Surrogate-model predictions

ordered zinc-blende SiGe in F-43m, cubic, interstitial La (La_i) diffusion, 1+ charge state by estimated r2SCAN → migration barrier 1.76 eV
monoclinic ZrO2 in P21/c, monoclinic, interstitial Mn (Mn_i) diffusion, 1+ charge state by surrogate r2SCAN → migration barrier 2.86 eV
cubic diamond (C), Re substitutional paired with interstitial vanadium by surrogate HSE06 (remark: shallow levels aren't counted) → charge-state transition level (+2/+3) referenced to the VBM 0.89 eV
monoclinic Ga2O3, Si_O-Zr_Ga pair by surrogate HSE06 → Eb (positive if bound) for Si_O⁺⁴ + Zr_Ga⁺¹ -> (Si_O–Zr_Ga)⁺⁵ -1.5 eV
InP, vacancy on the In sublattice paired with interstitial vanadium by surrogate HSE06 → Eb (positive if bound) for V_In⁻¹ + vanadium_i⁺² -> (V_In–vanadium_i)⁺¹ 3.12 eV
MgO, vacancy-mediated P diffusion on the O sublattice, 1+ charge state by surrogate HSE06 → migration barrier 3.08 eV
alpha-quartz SiO2 in P3221, Ge on Si's site next to P on Si's site by ML-predicted HSE06 (remark: shallow levels aren't counted) → charge-state transition level (-1/+1) referenced to the VBM 5.52 eV
HfO2 in Pca21, orthorhombic, Lu_Hf-Si_Hf pair by estimated HSE06 → Eb (positive if bound) for Fermi level in the middle of the gap 0.28 eV
cubic Y2O3 in Ia-3, cubic, V_O-Mn_i pair by ML-HSE06 (remark: shallow levels aren't counted) → charge-state transition level (+2/+3) referenced to the VBM 2.68 eV
TiN, vacancy-mediated Ni diffusion on the N sublattice by ML-predicted r2SCAN → migration barrier 3.45 eV
alpha-BeO, Ba_Be-Mo_Be pair by ML-HSE06 (remark: shallow levels aren't counted) → charge-state transition level (0/+1) referenced to the VBM 5.47 eV
Si, V_Si-Cr_i pair by ML-HSE06 → Eb (positive if bound) for V_Si⁻² + Cr_i⁺¹ -> (V_Si–Cr_i)⁻¹ 2.68 eV
4H-SiC, S_Si-Li_i pair by estimated HSE06 → Eb (positive if bound) for S_Si⁺² + Li_i⁺¹ -> (S_Si–Li_i)⁺³ -0.85 eV
GaN, Mg_Ga-C_i pair by ML-predicted HSE06 → Eb (positive if bound) for Mg_Ga⁻¹ + C_i⁺² -> (Mg_Ga–C_i)⁺¹ 1.54 eV
α-Al2O3, Be_Al-F_O pair by estimated HSE06 (remark: shallow levels aren't counted) → charge-state transition level (0/+1) referenced to the VBM 0.64 eV
hexagonal GeO2, Fe_i-Ni_i pair by surrogate HSE06 → Eb (positive if bound) for Fe_i⁺¹ + Ni_i⁰ -> (Fe_i–Ni_i)⁺¹ 0.35 eV
beta-Si3N4, V_N-V_Si pair by estimated HSE06 → Eb (positive if bound) for V_N⁻¹ + V_Si⁻² -> (V_N–V_Si)⁻³ 4.66 eV
ordered ferroelectric HfZrO4 in Pc, monoclinic, interstitial Cr (Cr_i) diffusion, 3+ charge state by ML-HSE06 → migration barrier 2.7 eV
bixbyite In2O3, Cd_In-Ti_In pair by surrogate HSE06 → Eb (positive if bound) for Cd_In⁰ + Ti_In⁺¹ -> (Cd_In–Ti_In)⁺¹ 0.29 eV
InGaAs2 in P-4m2, Lu migration by the interstitial mechanism, ordered zinc-blende, charge +3 by ML-r2SCAN → migration barrier 1.4 eV
hexagonal La2O3 in P-3m1, trigonal, Be_La-Zn_La pair by ML-estimated HSE06 → Eb (positive if bound) for Be_La⁺¹ + Zn_La⁻¹ -> (Be_La–Zn_La)⁰ 0.82 eV
cubic BAs in F-43m, cubic, As_B-Cl_As pair by surrogate HSE06 (remark: shallow levels aren't counted) → charge-state transition level (0/+1) under the CBM 0.71 eV
anatase TiO2 in I41/amd, tetragonal, S_O-Sn_Ti pair by estimated HSE06 (remark: shallow levels aren't counted) → charge-state transition level (+4/+6) referenced to the VBM 1.78 eV
sinoite (Si2N2O), O_N-Se_N pair by surrogate HSE06 → Eb (positive if bound) for O_N⁻¹ + Se_N⁺¹ -> (O_N–Se_N)⁰ 1.51 eV
HfSiO4 in I41/amd, tetragonal, Ti_Si-Zr_Hf pair by ML-estimated HSE06 (remark: shallow levels aren't counted) → charge-state transition level (-3/-2) referenced to the VBM 6.98 eV
GaAs, Y_Ga-Cu_i pair by surrogate HSE06 (remark: shallow levels aren't counted) → charge-state transition level (-1/+1) referenced to the VBM 1.33 eV
ceria (CeO2), Ti_Ce-V_O pair by ML-HSE06 → Eb (positive if bound) for Ti_Ce⁺¹ + V_O⁺² -> (Ti_Ce–V_O)⁺³ 0.5 eV
zinc-blende ZnSe in F-43m, interstitial Na next to interstitial Na by surrogate HSE06 → Eb (positive if bound) for neutral defects -0.32 eV
rhombohedral LaAlO3, Mn_La-Sc_Al pair by surrogate HSE06 (remark: shallow levels aren't counted) → charge-state transition level (-2/-1) referenced to the VBM 4.82 eV
cubic BN, Mg_B-Mn_B pair by ML-HSE06 → Eb (positive if bound) for Fermi level at the valence band maximum 1.16 eV
2H-WSe2 in P63/mmc, hexagonal, Li_W-Be_i pair by ML-HSE06 (remark: shallow levels aren't counted) → charge-state transition level (-1/0) under the CBM 0.93 eV
GaP, Co_i-H_i pair by estimated HSE06 → Eb (positive if bound) for neutral defects 2.03 eV